Estimated by a model fitted to DFT

Q: What does estimated hybrid DFT (HSE06) give for Ru(i) migration in rutile titanium dioxide (+1 charge state)?
A: The migration barrier is 1.83 eV.

Task: estimate the ML-predicted hybrid DFT (HSE06) result for a nearest-neighbor Sc(Si)–Cl(C) pair in 4H-silicon carbide (remark: shallow levels aren't counted).
Answer: charge-state transition level (+1/0) under the CBM 0.54 eV

Q: What does surrogate hybrid DFT (HSE06) give for a nearest-neighbor Mn(i)–Fe(Ga) pair in zinc-blende gallium phosphide (F-43m) (remark: shallow levels aren't counted)?
A: The charge-state transition level (+2/+1) referenced to the VBM is 0.16 eV.

Task: estimate the ML-hybrid DFT (HSE06) result for a nearest-neighbor F(O)–C(Hf) pair in orthorhombic hafnium oxide (Pca2_1).
Answer: complex binding energy (Fermi level at the host's own trapped hole's level, > 0 is attractive) 0.32 eV

Q: What does ML-estimated DFT (r2SCAN) give for Pd(i) migration in wurtzite gallium nitride (+3 charge state)?
A: The migration barrier is 1.18 eV.

Task: estimate the ML-predicted hybrid DFT (HSE06) result for Hf on Y's site next to interstitial K in cubic Y2O3 (Ia-3) (remark: shallow levels aren't counted).
Answer: charge-state transition level (+2/+1) referenced to the VBM 4.88 eV

Q: What does estimated hybrid DFT (HSE06) give for a nearest-neighbor Sr(La)–Li(La) pair in hexagonal lanthanum oxide?
A: The complex binding energy ((Li(La)–Sr(La))[-1] formed from Li(La)[0] + Sr(La)[-1], > 0 is attractive) is 0.44 eV.

Task: estimate the ML-predicted hybrid DFT (HSE06) result for a nearest-neighbor F(i)–As(Ge) pair in zinc-blende SiGe (alloy with ordered site occupancy) (remark: shallow levels aren't counted).
Answer: charge-state transition level (+2/0) referenced to the VBM 0.02 eV

Task: estimate the ML-predicted hybrid DFT (HSE06) result for a nearest-neighbor Na(i)–Sn(Si) pair in tetragonal zirconium silicate (I4_1/amd) (remark: shallow levels aren't counted).
Answer: charge-state transition level (+1/-1) referenced to the VBM 5.09 eV

Q: What does surrogate hybrid DFT (HSE06) give for a nearest-neighbor Zr(Ga)–P(Ga) pair in β-gallium oxide?
A: The complex binding energy ((P(Ga)–Zr(Ga))[+1] formed from P(Ga)[0] + Zr(Ga)[+1], > 0 is attractive) is 0.4 eV.

Q: What does estimated hybrid DFT (HSE06) give for Sn on Mg's site next to a vacancy of O in MgO (Fm-3m)?
A: The complex binding energy (neutral defects, > 0 is attractive) is 1.4 eV.

Q: What does ML-estimated hybrid DFT (HSE06) give for a nearest-neighbor Mo(Cd)–F(Te) pair in zinc-blende cadmium telluride (F-43m)?
A: The complex binding energy (Fermi level at the valence band maximum, > 0 is attractive) is -0.04 eV.

Task: estimate the ML-estimated DFT (r2SCAN) result for Zn-vacancy-assisted migration of Zn-site Sn in zinc-blende ZnS (-2 charge state).
Answer: migration barrier 1.55 eV

Task: estimate the ML-DFT (r2SCAN) result for Mn(i) migration in θ-alumina (+4 charge state).
Answer: migration barrier 1.65 eV

Task: estimate the ML-estimated hybrid DFT (HSE06) result for a nearest-neighbor C(i)–Sc(Zr) pair in monoclinic zirconia (remark: shallow levels aren't counted).
Answer: charge-state transition level (0/-1) referenced to the VBM 3.37 eV

Task: estimate the estimated DFT (r2SCAN) result for Al migration by the vacancy mechanism in InP (F-43m) (zinc-blende, on In's site, paired with a vacancy of In, charge -3).
Answer: migration barrier 2.13 eV

Q: What does ML-hybrid DFT (HSE06) give for a nearest-neighbor Si(Al)–Br(N) pair in wurtzite aluminum nitride (remark: shallow levels aren't counted)?
A: The charge-state transition level (+3/+1) referenced to the VBM is 3.3 eV.

Q: What does estimated hybrid DFT (HSE06) give for B on Zn's site next to Nb on Zn's site in zinc-blende ZnSe (F-43m)?
A: The complex binding energy (neutral defects, > 0 is attractive) is 0.68 eV.

Q: What does surrogate hybrid DFT (HSE06) give for a nearest-neighbor C(i)–Pd(Si) pair in c-silicon (remark: shallow levels aren't counted)?
A: The charge-state transition level (+1/0) referenced to the VBM is 0.18 eV.

Task: estimate the estimated DFT (r2SCAN) result for Hf migration by the interstitial mechanism in CaF2 (Fm-3m) (fluorite-type, charge +2).
Answer: migration barrier 2.15 eV

Q: What does ML-predicted hybrid DFT (HSE06) give for a nearest-neighbor Zn(W)–Cl(Se) pair in 2H-tungsten diselenide (P6_3/mmc)?
A: The complex binding energy (neutral defects, > 0 is attractive) is 2.19 eV.

Q: What does surrogate hybrid DFT (HSE06) give for a nearest-neighbor W(Hf)–Sr(Hf) pair in monoclinic HZO (Pc) (alloy with ordered site occupancy)?
A: The complex binding energy (neutral defects, > 0 is attractive) is 5.05 eV.

Q: What does estimated DFT (r2SCAN) give for B-vacancy-assisted migration of B-site Nb in zinc-blende boron arsenide (+2 charge state)?
A: The migration barrier is 3.85 eV.

Task: estimate the ML-estimated hybrid DFT (HSE06) result for Sb(i) migration in wurtzite beryllium oxide (-1 charge state).
Answer: migration barrier 1.45 eV

Q: What does surrogate hybrid DFT (HSE06) give for a nearest-neighbor Mg(Ga)–Cu(Ga) pair in ZB gallium arsenide (remark: shallow levels aren't counted)?
A: The charge-state transition level (-1/-2) referenced to the VBM is 0.43 eV.

Q: What does ML-hybrid DFT (HSE06) give for a nearest-neighbor Sb(C)–N(C) pair in diamond (carbon)?
A: The complex binding energy ((N(C)–Sb(C))[0] formed from N(C)[-1] + Sb(C)[+1], > 0 is attractive) is 2.82 eV.

Task: estimate the ML-estimated hybrid DFT (HSE06) result for a nearest-neighbor Ni(i)–P(Ge) pair in alpha-quartz germanium dioxide.
Answer: complex binding energy (Fermi level at the host's own trapped hole's level, > 0 is attractive) -4.82 eV

Q: What does estimated hybrid DFT (HSE06) give for Zn-vacancy-assisted migration of Zn-site Nb in zinc-blende ZnTe (neutral)?
A: The migration barrier is 1.62 eV.

Q: What does ML-estimated hybrid DFT (HSE06) give for a nearest-neighbor W(In)–Ge(Ga) pair in monoclinic IGZO (P2/m) (alloy with ordered site occupancy)?
A: The complex binding energy (neutral defects, > 0 is attractive) is -0.34 eV.

Q: What does estimated hybrid DFT (HSE06) give for Ge on La's site next to interstitial H in rhombohedral LaAlO3 (R-3c)?
A: The complex binding energy ((Ge(La)–H(i))[0] formed from Ge(La)[-1] + H(i)[+1], > 0 is attractive) is 1.24 eV.

Task: estimate the ML-predicted hybrid DFT (HSE06) result for a nearest-neighbor P(Sc)–Ga(Sc) pair in C-type scandium oxide.
Answer: complex binding energy ((Ga(Sc)–P(Sc))[-4] formed from Ga(Sc)[-2] + P(Sc)[-2], > 0 is attractive) 0.37 eV

Q: What does estimated hybrid DFT (HSE06) give for a nearest-neighbor Co(i)–C(B) pair in hexagonal boron nitride?
A: The complex binding energy ((C(B)–Co(i))[-2] formed from C(B)[-1] + Co(i)[-1], > 0 is attractive) is 1.63 eV.